Task: estimate the ML-r2SCAN+U result for CaPuO2Br (#11).
Answer: largest atom-resolved magnetic moment 4.0 μ_B

Q: What does ML-r2SCAN+U give for Rb18Fe9Br14Cl28 (#2)?
A: The largest atom-resolved magnetic moment is 4.0 μ_B.

Task: estimate the ML-r2SCAN+rVV10 result for intermetallic Hf6Fe7 (#191).
Answer: largest atom-resolved magnetic moment 2.40 μ_B

Task: estimate the ML-DFT-r2SCAN result for Na3FeCrV3O12 (#206).
Answer: largest atom-resolved magnetic moment 3.88 μ_B

Q: What does ML-DFT-r2SCAN give for intermetallic Pu2ZnGa3 (#191)?
A: The largest atom-resolved magnetic moment is 5.1 μ_B.

Q: What does ML-DFT-r2SCAN give for BaY3Ti2Mn3Cu3Si (#160)?
A: The largest atom-resolved magnetic moment is 3.69 μ_B.

Task: estimate the ML-DFT-r2SCAN result for Mn2RhCo (I4/mmm).
Answer: largest atom-resolved magnetic moment 3.68 μ_B

Task: estimate the ML-r2SCAN+U result for cesium nickel tungsten oxide (Cs2Ni2W3O12) (#12).
Answer: largest atom-resolved magnetic moment 1.72 μ_B

Task: estimate the ML-DFT-r2SCAN result for Tl3LuCd4Mg6Mn2Sc2S18 (#10).
Answer: largest atom-resolved magnetic moment 4.3 μ_B

Task: estimate the ML-DFT-r2SCAN result for intermetallic Mn2FePdAl4 (#12).
Answer: largest atom-resolved magnetic moment 3.38 μ_B

Q: What does ML-SCAN give for manganese cobalt lead oxide (Mn3CoPb4O8) (#74)?
A: The largest atom-resolved magnetic moment is 4.0 μ_B.

Q: What does ML-DFT-r2SCAN give for intermetallic TiCo2Be (#166)?
A: The largest atom-resolved magnetic moment is 1.04 μ_B.